Q: What does an ML model of the study of adsorption in HSE06 (starting from r2SCAN's structures) give for Gd1 Mg6 N1 O11 Sr5(001) (P-1)?
A: The Ead of N using HSE06 is 1.49 eV.

Task: estimate the ML-RPBE result for Li1 Rh2 Te3(010) (Immm).
Answer: adsorption energy of atomic hydrogen at the GGA-RPBE level 0.13 eV